formula; space group; system; functional; remark; result
P42/mnm MoO2(101) on P-1 In4Sn3O12(001); -; -; ML-r²SCAN+rVV10; this method failed a lab check; work of separation 2.1 J/m²
face-centered cubic Rh; -; dilute Bi solute; ML-r²SCAN; -; solution energy relative to the elemental solute 1.0 eV
amorphous Ta52Si39Mg9 oxide; -; -; an ML model of a learned potential; -; ρ_mass 4.9 g/cm³
SrZrO3(001); P2_1/c, monoclinic; from the bulk band edges; ML-r²SCAN; -; ionization energy 5.6 eV